Surrogate-model predictions

Crystal & Theory & Remark & Work of separation [J/m²] \\
\hline
HfRu(100)/Ti$_8$C$_5$(01$\bar{1}$5) stack & ML-predicted r²SCAN+rVV10 & - & 4.89 \\
Fe(110) on B-ended W2B(001) (CuAl2 structure) & ML-predicted r²SCAN+rVV10 & this method has passed no lab check, and failed one on pairs that react & 4.73 \\
lithium bromide (100)/YCuS$_2$(100) stack & ML-predicted r²SCAN+rVV10 & - & 0.5 \\
SrCuAs(0001)/cubic germanium telluride (111) stack & ML-predicted r²SCAN+rVV10 & - & 1.52 \\
Cmc21 SrBi2Ta2O9(100) on R-3m CaCN2(01-12) & ML-predicted r²SCAN+rVV10 & - & 0.98 \\
Hf$_3$Si$_2$(111)/RbLuS$_2$(10$\bar{1}$1) stack & ML-predicted r²SCAN+rVV10 & this method failed a lab check: work of separation & 1.23 \\
molybdenum mononitride (11$\bar{2}$0)/chromium(111) stack & ML-predicted r²SCAN+rVV10 & - & 4.17 \\
ZrMo$_2$(111)/Ge$_2$As$_2$Te$_5$(0001) stack & ML-predicted r²SCAN+rVV10 & this method failed a lab check: work of separation & 2.79 \\
tantalum dioxide (110)/ditungsten boride (211) stack & ML-predicted r²SCAN+rVV10 & - & 2.5 \\
zirconium(10$\bar{1}$0)/MgPd(110) stack & ML-predicted r²SCAN+rVV10 & - & 2.84 \\
copper(II) sulfide (0001)/cobalt distannide (101) stack & ML-predicted r²SCAN+rVV10 & - & 1.19 \\
P6422 TaSi2(10-10) on Pnma LaScO3(100) & ML-predicted r²SCAN+rVV10 & this method failed a lab check: work of separation & 1.81 \\
tantalum iridium telluride (001)/copper selenophosphate (010) stack & ML-predicted r²SCAN+rVV10 & this method failed a lab check: work of separation & 0.41 \\
molybdenum(110)/vanadium dihydride (111) stack & ML-predicted r²SCAN+rVV10 & - & 4.32 \\
niobium phosphide (001)/HgIn(01$\bar{1}$2) stack & ML-predicted r²SCAN+rVV10 & - & 2.55 \\
Pm-3m HoTl(110) on I4/mmm Na2HgO2(110) & ML-predicted r²SCAN+rVV10 & this method failed a lab check: work of separation & 1.87 \\